ML estimates for materials that may not exist (not calculations).

Compound, Symmetry, Functional, Spectral width of the indefinite-permittivity range [eV]
Ba5CaP2, Immm, ML-DFT (r2SCAN), 0.00